compound  symmetry  case  method  remark  result
LaFeCl3·2H2O  Pcca  -  ML-r2SCAN+U  without LO-TO splitting  highest-frequency Γ mode without LO–TO splitting 3669 cm-1
cubic MnAl2O4  Fd-3m, No. 227  300 K  ML-r2SCAN+U  -  lattice thermal conductivity without isotope scattering 19.6 W m⁻¹ K⁻¹
tetragonal NaCuSb2Fe6  P42/nmc, No. 137  (001) face  ML-r2SCAN meta-GGA  -  surface energy per unit area 0.39 J m-2
monoclinic B2As4Se3S6  Cc, No. 9  -  ML-r2SCAN meta-GGA  without LO-TO splitting  highest-frequency Γ mode without LO–TO splitting 938 cm-1
cubic KBaTlGe  F-43m, No. 216  -  ML-r2SCAN meta-GGA  -  elastic shear modulus 14.2 GPa
trigonal Bi4As2S3  P-3m1, No. 164  -  ML-HSE06 hybrid DFT  -  estimated energy gap 0.68 eV
BiS2O5(OH) homobilayer  -  -  ML-r2SCAN+rVV10  this method failed a lab check  work of adhesion 0.319 J m-2
monolayer GaSe on Ru(10-10)  -  -  ML-r2SCAN+rVV10 with HSE06 band edges  this method failed a lab check  Schottky barrier Φ_n 0.97 eV
Pt3Bi in contact with amorphous hafnium oxide, with 2 interfacial O atoms per nm²  -  -  ML-r2SCAN meta-GGA  a learned potential made the glass  ideal work of separation with unrelaxed surfaces 1.53 J m-2
Hf4PbC3  P63/mmc  -  ML-r2SCAN, quasi-harmonic to first order  -  r²SCAN orientation-averaged coefficient of linear thermal expansion at room temperature 6.6 ppm/K
monoclinic IrB3O6  C2, No. 5  (20-1) face  ML-r2SCAN+rVV10  -  E_vac − E_VBM 6.52 eV
orthorhombic Mn8Zn5RuO15  Immm, No. 71  -  ML-r2SCAN+U  without LO-TO splitting  highest-frequency Γ mode without LO–TO splitting 566 cm-1
tetragonal C4H12BrN  P4/nmm, No. 129  N antisite on the H site (NH)  ML-r2SCAN with HSE06 band edges  further charges may be stable  (0/-) CTL above the VBM 4.92 eV
Cu4AsPO9  R3  -  ML-r2SCAN meta-GGA  -  effective hole mass 12.8 mₑ
trigonal SrMg2Sb2  P-3m1, No. 164  (01-11) face  ML-r2SCAN+rVV10  -  E_vac − E_VBM 4.06 eV
TaFeCo2  P4/mmm  -  ML-r2SCAN meta-GGA  -  bulk modulus B 212 GPa